Estimates from a network trained on simulations (not simulated directly).

| crystal | case | method | solution enthalpy referenced to the pure solute element [eV] |
|---|---|---|---|
| bcc Mo | dilute solid solution of chromium | ML-DFT (r2SCAN) | 0.20 |